Calculated results with some random noise added

* α-Al2O3, 1NN complex of Ti at a site normally held by Al with Y at a site normally held by Al: approximate HSE06 binding energy (positive if they attract) (Fermi level at the valence band's top) -0.15 eV
* monoclinic HfO2 [P21/c], N_O-Si_Hf complex: approximate HSE06 defect-pair binding energy for N_O(+2) + Si_Hf(0) → N_O–Si_Hf(+2) 2.23 eV
* diamond cubic Si [Fd-3m], complex of Sn substituting for Si and one S atom in place of a host Si atom at nearest-neighbour separation: approximate HSE06 binding energy (positive if they attract) (S_Si(0) + Sn_Si(0) → S_Si–Sn_Si(0)) -0.06 eV
* α-quartz SiO2, first-neighbour pair formed by the Hf-on-Si substitution and a vacant Si site: approximate HSE06 (remark: Hf_Si–v_Si can rearrange into a lower defect) stabilization energy of the pair in Hf_Si(0) + v_Si(0) → Hf_Si–v_Si(0) 2.4 eV
* 4H-SiC, magnesium in place of one silicon atom next to titanium substituting for silicon: approximate HSE06 binding energy (positive if they attract) (Fermi level at the valence band's top) -0.1 eV
* β-Si3N4, Al on Si's site next to a vacancy of N: approximate HSE06 binding energy (positive if they attract) (Al_Si(-1) + v_N(+1) → Al_Si–v_N(0)) 1.28 eV
* wurtzite GaN [P63mc], complex of a S_N substitution and Zn replacing a Ga atom: approximate HSE06 binding energy for E_F pinned at the valence band's top 0.64 eV
* zinc-blende SiGe, C on Si's site next to P on Ge's site, an ordered alloy: approximate HSE06 (remark: C_Si–P_Ge(0) can rearrange into a lower defect; C_Si(0) can rearrange into a lower defect) complex binding energy, C_Si(0) + P_Ge(+1) + e⁻ → C_Si–P_Ge(0) 0.11 eV